{"formula": "Ca3Si9SbPb3", "sg": "P-6m2", "xc": "ML-r²SCAN+rVV10", "R at λ = 633 nm [%]": 48}
{"formula": "Nb₄Rh₅Ga", "sg": "P4/mmm", "xc": "ML-r2SCAN meta-GGA", "R at λ = 633 nm [%]": 61}